Rough figures, taken from calculations and perturbed at random.

For R3m GeTe(11-20) on R-3m CuInO2(01-12), we find the approximate r²SCAN+rVV10 with HSE06 band edges valence offset (film less substrate) to be 1.35 eV.
Density functional theory with approximate r²SCAN+rVV10 with HSE06 band edges puts the valence offset (film less substrate) for NdSF(001) [P4/nmm] on MgO(100) [Fm-3m] (remark: 4f levels left out) at -0.57 eV.
Note on Ca2PI(0001) [R-3m] on InAs(111)A [F-43m]: valence offset (film less substrate) with approximate r²SCAN+rVV10 with HSE06 band edges is 0.54 eV.
If you need the valence offset (film less substrate) for AlN(10-10) [P63mc] on GeTe(100) [Fm-3m], approximate r²SCAN+rVV10 with HSE06 band edges gives about -3.01 eV.
The predicted valence offset (film less substrate) for Cmc21 Zn2PN3(100) on Fm-3m HfO2(110), using approximate r²SCAN+rVV10 with HSE06 band edges, is about 1.52 eV.
If approximate r²SCAN+rVV10 with HSE06 band edges is used for RbO(001) [Immm] on SrZnO2(001) [Pnma], the resulting valence offset (film less substrate) is about 3.13 eV.
With approximate r²SCAN+rVV10 with HSE06 band edges, the valence offset (film less substrate) for CdSe(0001)A [P63mc] on Li2O(111) [Fm-3m] is about 0.95 eV.
